Rough figures, taken from calculations and perturbed at random.

With exchange and correlation described by approximate HSE06, the metastable E_c − ε(2+/1+) for P on Si's site next to P on Si's site in beta-Si3N4 (P63/m) is about 2.49 eV.
Evaluating the metastable E_c − ε(4-/5-) for a pair made of F at the O position and Si at the Hf position in hafnium dioxide (Pca2₁) (remark: some electrons of F_O–Si_Hf(-5) may be the host's own; F_O–Si_Hf(-5) may not be converged; the host may rearrange around F_O–Si_Hf(-5)) with approximate HSE06 gives about 0.29 eV.
The value we adopt for the approximate HSE06 metastable E_c − ε(0/1-) of a pair made of Ga at the Si position and a K interstitial defect in low quartz (silicon dioxide) is about 0.53 eV.
In approximate HSE06, the metastable E_c − ε(1-/2-) associated with Ge at the Zr position in m-zirconium oxide is about 1.49 eV.
Checked the approximate HSE06 metastable E_c − ε(2-/3-) for Sr on La's site next to a vacancy of Al in rhombohedral LaAlO3 (R-3c) and got 3.85 eV.
Applied to an arsenic–gallium divacancy in zincblende gallium(III) arsenide, approximate HSE06 gives the metastable E_c − ε(1-/2-) as 0.7 eV.
In approximate HSE06, the metastable E_c − ε(1+/0) associated with N on O's site next to Ti on Hf's site in monoclinic HfO2 (P21/c) is about 3.69 eV.
With exchange and correlation described by approximate HSE06, the metastable E_c − ε(1-/2-) for interstitial O next to interstitial O in 4H-SiC (P63mc) is about 2.05 eV.
